tetragonal Mg2AgCuSe2F2 (space group P-4m2) by ML-HSE06 => high-frequency dielectric constant 4.9
K2HgSnSe4 (space group I-42m), H on Se's site by ML-HSE06 (remark: further charges may be stable) => (+/0) CTL above the VBM 1.4 eV
stack of two MgPTe3 monolayers by ML-r2SCAN+rVV10 (remark: this method failed a lab check) => work of separation 0.25 J m⁻²
SrCa4Zn3CrPt6 (space group P4/mmm), (101) surface by ML-r2SCAN => hydrogen adsorption energy calculated with the r²SCAN functional -0.7 eV
rhombohedral iridium tungsten oxide (IrWO6) (space group R-3), (10-11) slab by ML-r2SCAN => E_surf 0.8 J m⁻²
Sr3Ti2O7 (001) [I4/mmm] with a SrSn (010) [Cmcm] overlayer by ML-r2SCAN+rVV10 with HSE06 band edges (remark: this method failed a lab check) => n-SBH 0.1 eV
Hf10ZrTi4Fe4Pt (space group P4/mmm) by ML-r2SCAN => resistivity ρ at 300 K 64 μΩ cm
amorphous B0.7Ta0.17Y0.13Ox by ML-r2SCAN (remark: a learned potential made the glass) => dielectric constant κ (static) 8
amorphous Ta–Co–P (41 at.% Ta, 36 at.% Co and 23 at.% P) by ML-r2SCAN (remark: a learned potential made the glass) => mass density ρm 12.4 g/cc
Mn3Se2S (space group Cmcm), Se on Mn's site, in the growth that favours it most by ML-r2SCAN+rVV10 with HSE06 band edges (remark: further charges may be stable) => defect formation enthalpy with the Fermi energy at midgap 1.8 eV
rhombohedral sodium ruthenium oxide (NaRuO3) (space group R-3) by ML-DD-RSH-CAM with spin-orbit coupling => predicted bandgap energy 3.2 eV
amorphous Sn-Ca-Ti-O-N (cation ratio Sn:Ca:Ti = 51:27:22, N/(N+O) = 0.23) by ML-r2SCAN with HSE06's shift (remark: a learned potential made the glass; this method failed a lab check) => predicted Tauc-plot optical bandgap 3.0 eV